# Learned estimates of DFT results for materials that may not exist

| compound | theory | remark | work of separation [J/m²] |
|---|---|---|---|
| M'-GdTaO4 (001) covered by cubic BeSe (110) | ML-r²SCAN+rVV10 | this method failed a lab check | 1.05 |
| monoclinic Zn2V2O7 (021) covered by SiC (110) [F-43m] | ML-r²SCAN+rVV10 | this method failed a lab check | 2.29 |
| rhombohedral LaAlO3 (01-12) covered by orthorhombic ScAlO3 (001), fit 3 | ML-r²SCAN+rVV10 | this method failed a lab check | 2.22 |
| bcc Ta (110) covered by tetragonal BaSrTi2O6 (100) [perovskite (110)] | ML-r²SCAN+rVV10 | this method failed a lab check | 2.56 |
| tetragonal CuInSe2 (110) covered by tetragonal CoPt (001) | ML-r²SCAN+rVV10 | this method failed a lab check | 2.07 |
| P-3m1 MgCl2(0001) on C2/c ZnGeO3(100), fit 3 | ML-r²SCAN+rVV10 | this method failed a lab check | 0.30 |
| P63/mmc Zr(0001) on I-42m Cu2HgGeS4(001) | ML-r²SCAN+rVV10 | this method failed a lab check | 3.41 |
| cubic Rb2TeCl6 (111) covered by wurtz-stannite Cu2ZnSiS4 (010) | ML-r²SCAN+rVV10 | this method failed a lab check | 0.28 |
| hexagonal CdSe (10-10) covered by trigonal Pr2O2S (0001) | ML-r²SCAN+rVV10 | this method failed a lab check | 0.50 |
| Pm-3m ZrIr3(110) on I-42d AgAlSe2(101) | ML-r²SCAN+rVV10 | this method failed a lab check | 2.35 |
| Pm-3m YPt3(110) on C2/c Nb2O5(100) | ML-r²SCAN+rVV10 | this method failed a lab check | 1.63 |
| Pm-3m LaMg(100) on P-3m1 Mg3Nb6O11(11-20) | ML-r²SCAN+rVV10 | this method failed a lab check | 2.51 |
| ferroelectric orthorhombic HfO2 (110) covered by tetragonal Bi2OS2 (001) | ML-r²SCAN+rVV10 | this method failed a lab check | 0.94 |
| I4/mcm BaTe2(100) on Fd-3m Ge(100) | ML-r²SCAN+rVV10 | this method failed a lab check | 1.05 |
| hexagonal Sr3GaN3 (10-11) covered by orthorhombic KAuO2 (001) | ML-r²SCAN+rVV10 | this method failed a lab check | 0.80 |
| monoclinic BiVO4 (010) covered by perovskite CaSnO3 (100) | ML-r²SCAN+rVV10 | this method failed a lab check | 1.76 |
| tetragonal BaHfN2 (001) covered by orthorhombic CaSO4 (100), fit 2 | ML-r²SCAN+rVV10 | this method failed a lab check | 0.33 |
| tetragonal InGaSb2 (100) [zincblende (110)] covered by hexagonal perovskite Ba5Ta4O15 (0001) | ML-r²SCAN+rVV10 | this method failed a lab check | 0.27 |
| tetragonal Ga2AsP (001) [zincblende (100)] covered by rhombohedral NaHF2 (11-20) | ML-r²SCAN+rVV10 | this method failed a lab check | 0.42 |
| orthorhombic TcP3 (100) covered by bcc Mo (100) | ML-r²SCAN+rVV10 | this method failed a lab check | 4.35 |
| orthorhombic LaRh (010) covered by trigonal PtSe2 (0001) | ML-r²SCAN+rVV10 | this method failed a lab check | 1.46 |
| cubic GaAs (100) covered by rhombohedral RbLuS2 (10-14) | ML-r²SCAN+rVV10 | this method failed a lab check | 0.77 |
| tetragonal K2MgH4 (001) covered by orthorhombic In4Se3 (010) | ML-r²SCAN+rVV10 | this method failed a lab check | 0.22 |
| orthorhombic YCuS2 (101) covered by cubic LaAlO3 (100), fit 2 | ML-r²SCAN+rVV10 | this method failed a lab check | 1.32 |
| Fdd2 Ag2O3(010) on P42/nmc HfO2(100) | ML-r²SCAN+rVV10 | this method failed a lab check | 1.97 |
| perovskite GdGaO3 (100) covered by tetragonal AlGaAs2 (100) [zincblende (110)] | ML-r²SCAN+rVV10 | this method failed a lab check | 1.72 |
| orthorhombic AlInN2 (010) [wurtzite (10-10)] covered by orthorhombic FeSe2 (010) | ML-r²SCAN+rVV10 | this method failed a lab check | 1.29 |
| cubic GaP (110) covered by orthorhombic SrRuO3 (100) | ML-r²SCAN+rVV10 | this method failed a lab check | 1.73 |
| Fm-3m NaBr(100) on P63/mmc Tb(0001) | ML-r²SCAN+rVV10 | this method failed a lab check | 0.68 |
| cubic GaP (110) covered by tetragonal ZnGeAs2 (110) | ML-r²SCAN+rVV10 | this method failed a lab check | 1.92 |
| cubic KCl (100) covered by bcc W (110) | ML-r²SCAN+rVV10 | this method failed a lab check | 0.44 |
| cubic Y2Ti2O7 (110) covered by hexagonal MgTe (10-10) | ML-r²SCAN+rVV10 | this method failed a lab check | 0.67 |